Estimates from a network trained on simulations for possibly hypothetical materials (not calculations)

ML-r²SCAN+rVV10 gives trigonal Pd₅TaCe₃K₃Se₁₃ in P3m1 a minimum plasma frequency of 0.1 eV.